Surrogate-model predictions

P21/m HfTe3(001) on Fm-3m La(111) / ML-r2SCAN+rVV10 / ideal work of separation (W_sep): 2.14 J/m2
I4/mmm In(110) on I4/m Ta4N5(001) / ML-r2SCAN+rVV10 / ideal work of separation (W_sep): 1.28 J/m2
Pnma Ir2Si(001) on Pnma PtGe(001) / ML-r2SCAN+rVV10 / ideal work of separation (W_sep): 3.12 J/m2
YRh2(111) on top of AlTi4N3(0001) / ML-r2SCAN+rVV10 / ideal work of separation (W_sep): 3.8 J/m2